Estimates, from a fitted model

Columns: ML-estimated enthalpy of formation [eV/atom]; ML-estimated melting point T_m [K]
Br3N | 0.20 249
RbAl3Se8O21 | -1.58 877
TiPd0.1Cu0.9 | -0.16 1241
HfAl1.96Zn1.04 | -0.44 1587
mercurous hydride (HgH) | 0.18 349
cerium(IV) bromide (CeBr₄) | -1.88 777
gallium palladium fluoride (Ga₂PdF₈) | -2.50 938
Si₈W | -0.08 1516